ML-r2SCAN gives Zn2Ag4Cu3 (space group C2/m, monoclinic) an elastic constant (C13) of 86 GPa. ML-r2SCAN+U gives CeAsO4 (space group P21/c) an elastic constant (C13) of 75 GPa. ML-r2SCAN predicts that TlNiSc2Se (space group P3m1, trigonal) has an elastic constant (C13) of 49 GPa. ML-r2SCAN+rVV10 gives Ca4Sr4SbAs3S2 (space group Aea2, orthorhombic) an elastic constant (C13) of 24 GPa. ML-r2SCAN predicts that W2ZnMgN4 (space group P-3m1, trigonal) has an elastic constant (C13) of 120 GPa. ML-r2SCAN+rVV10 gives YBa3P7Se16 (space group P2_1, monoclinic) an elastic constant (C13) of 17 GPa. ML-r2SCAN gives Ga6MnCa2 (space group C2/m, monoclinic) an elastic constant (C13) of 39 GPa. ML-r2SCAN gives Hg4Mg6Ca (space group P-6m2, hexagonal) an elastic constant (C13) of 32 GPa. ML-r2SCAN+rVV10 predicts that SnInTe (space group P3m1, trigonal) has an elastic constant (C13) of 22 GPa. ML-r2SCAN gives Sb2MgZn (space group P4/mmm) an elastic constant (C13) of 37 GPa. ML-r2SCAN predicts that HfVSi (space group I4mm, tetragonal) has an elastic constant (C13) of 96 GPa. ML-r2SCAN+U gives NbCoMg2O6 (space group R3, rhombohedral) an elastic constant (C13) of 117 GPa.